Surrogate-model predictions

compound & theory & remark & interfacial work of separation [J/m2] \\
\hline
Ba(110) on Mg-ended MgB2(0001) (aluminium diboride structure) & ML-estimated r2SCAN+rVV10 & this method has passed no lab check, and failed one on pairs that react & 1.07 \\
Cu(001) on YF3(111) (β-YF3 structure) & ML-estimated r2SCAN+rVV10 & this method failed a lab check: a work of adhesion's change between two substrates & 0.6 \\